Surrogate-model predictions

Hf2N2S (0001) on MgO2H2 (0001) was studied in surrogate r2SCAN+rVV10, where its work of separation equals 0.5 J/m².

I41/amd WB(112) on Pm-3m RuAl(100) was studied in surrogate r2SCAN+rVV10, where its work of separation equals 6.1 J/m².